Please note that all values here are machine-learned estimates of the indicated method's results, not actual calculations or measurements. Some random noise has been added.

Checked the ML-r2SCAN interfacial work of separation for the interface between TiN(001) and OsO2(110) (rutile structure) containing Cl at a dose of 5.0e14 cm^-2 (remark: not checked against measurements) and got 0.7 J/m².
This section concerns the Tl(0001)/rock salt-type KBr(001) stack with B at a coverage of 0.92 ML between the layers (remark: this method failed a lab check: a work of adhesion's change between two substrates), whose relaxed adhesion energy (work per area to split the interface, minimized over which surface keeps the impurity) in ML-r2SCAN+rVV10 is about 0.4 J/m2.
For Rh(001)/delafossite-type PdCoO2(01-12) with Mg at an areal density of 2.3 nm^-2 between film and substrate (remark: this method has passed no lab check, and failed one on pairs that react), ML-r2SCAN+rVV10 gives the relaxed separation work as 2.6 J/m².
[ML-r2SCAN+rVV10] The relaxed adhesion energy (work per area to split the interface, minimized over which surface keeps the impurity) for the interface between Ir(111) and B-type pentoxide-type Ta2O5(111) containing a sheet density of 1.0e15 N atoms per cm² (remark: this method failed a lab check: a work of adhesion's change between two substrates) is about 0.74 J/m2.
Note on Ga-ended 211 MAX-type Ti2GaC(0001) covered first with 7.0e14 atoms/cm² of O and then with Pt(111) (remark: this method has passed no lab check, and failed one on pairs that react): relaxed work of separation (cost per unit area of detaching the film, with the impurity on the more favourable face) with ML-r2SCAN+rVV10 is 4.0 J/m².
The ML-r2SCAN functional places the relaxed work of separation (cost per unit area of detaching the film, with the impurity on the more favourable face) for the Mo(110)/LaAlO3(10-14) (rhombohedral perovskite structure) interface after the addition of C at 0.58 monolayer coverage (remark: not checked against measurements) at 0.82 J/m2.
ML-r2SCAN+rVV10 predicts the interfacial work of separation (both surfaces relaxed, impurity retained by the one that binds it more strongly) for the Ba(110)-on-bixbyite-type Sc2O3(110) interface carrying 8.1e14 Si atoms per square centimetre (remark: this method failed a lab check: a work of adhesion's change between two substrates) to be about 1.0 J/m².
Turning to the Sn(100)-on-scheelite-type HfGeO4(001) interface carrying 2.1e14 Cl atoms per square centimetre (remark: not checked against measurements), the ML-r2SCAN interfacial work of separation (both surfaces relaxed, impurity retained by the one that binds it more strongly) amounts to about 0.00 J/m2.
Next is the CoAl(110)/Mo-ended Mo3Si(001) (A15 structure) interface with 7.0e14 atoms/cm² of Cl (remark: this method has passed no lab check, and failed one on pairs that react), where ML-r2SCAN+rVV10 puts the relaxed separation work at 0.6 J/m2.
For a system consisting of Ni2B(101) (CuAl2 structure) coated with Pt(111), with 6.3e14 atoms/cm² of F at the boundary (remark: not checked against measurements), the ML-r2SCAN work of separation is about 0.6 J/m2.
